{"compound": "hexagonal perovskite Ba3Cr2WO9", "system": "(0001) facet, from the bulk band edges", "method": "ML-r2SCAN+U", "electron affinity χ [eV]": 1.5}
{"compound": "Cu2CdSiTe2Se2", "space_group": "P1", "method": "ML-r2SCAN", "predicted lowest direct bandgap [eV]": 0.9}